Estimates, from a fitted model

# ML-estimated Debye characteristic temperature [K]
HoMnCo4: 330
Au0.06Pd0.94Te2: 210
Al0.95Pd0.05Co2: 470
Hf0.92Ru0.08O0.8: 370
Cr0.3Ru0.7: 460
Zn2Si4BH8Br2O3 (P321, trigonal): 260
Ge4As20Hf: 270
GaB: 520
Hf5Si4: 370
Cs6Sb4As3I9Cl18: 120
Mn0.57Ir1.43: 380
Nb1.6Fe1.4: 400
LaSr0.61Ba0.39NiO4: 370
K2GeSe4: 160
Sn2GaNb (Fm-3m, cubic): 230
ZrHfP (Fmmm, orthorhombic): 340